Estimates for ideal, clean interfaces

* SrGa4(101) [I4/mmm] on a ZrSi2(021) [Cmcm] substrate: estimated r²SCAN+rVV10 work of separation 1.77 J/m2
* Pt(100) [Fm-3m] on a KNdTe2(0001) [R-3m] substrate: estimated r²SCAN+rVV10 (remark: this method failed a lab check: work of separation) work of separation 0.72 J/m2
* C2/m Sr2Ru3O10(10-1) on Pnma SrZrO3(010): estimated r²SCAN+rVV10 (remark: this method failed a lab check: work of separation) work of separation 1.79 J/m2
* Ce(001)/thortveitite-type Sc2Si2O7(110) interface: estimated r²SCAN+rVV10 (remark: this method failed a lab check: a work of adhesion's change between two substrates) work of separation 1.3 J/m2